ML-r²SCAN+rVV10 gives TeH₂Br₄ in #2 an effective mass of holes of 1.83 m_0.

ML-DFT (r2SCAN) gives orthorhombic barium metaniobate in #20 an effective mass of holes of 4.3 m_0.

ML-r²SCAN+rVV10 gives Cs₂KAs in #194 an effective mass of holes of 2.35 m_0.

ML-DFT (r2SCAN) gives K₂LaSbF₈ in #63 an effective mass of holes of 8.8 m_0.

ML-r²SCAN+rVV10 gives Rb₆I₅Br in #12 an effective mass of holes of 3.21 m_0.

ML-r²SCAN+U gives Ta₂Cr₂Sn₃PbSe₁₂ in #2 an effective mass of holes of 1.05 m_0.

ML-DFT (r2SCAN) predicts that Cs₂TlInF₆ in #225 has an effective mass of holes of 1.09 m_0.

ML-r²SCAN+rVV10, averaged at 300 K predicts that Cs₂NiZnF₆ in #225 has an avg. mh* of 3.3 m_0.

ML-DFT (r2SCAN) gives PbHfBi₂O₇ in #161 an effective mass of holes of 3.7 m_0.

ML-DFT (r2SCAN) gives Ti₂B₂O₇ in #12 an effective mass of holes of 2.26 m_0.

ML-DFT (r2SCAN) predicts that BaAl₄Sn₂O₁₁ in #176 has an effective mass of holes of 3.03 m_0.

ML-DFT (r2SCAN) predicts that NaScSCl₂ in #44 has an effective mass of holes of 1.14 m_0.